Machine-learning estimates, not calculations

According to estimated r2SCAN+rVV10, Cu3Au(111) on BeAl2O4(100) (olivine structure) (remark: this method failed a lab check: a work of adhesion's change between two substrates) has an ideal work of separation of 1.5 J/m2.

At the estimated r2SCAN+rVV10 level, an Ac (111)/AlN (0001)A stack (remark: this method failed a lab check: work of separation) shows an ideal work of separation of 2.8 J/m2.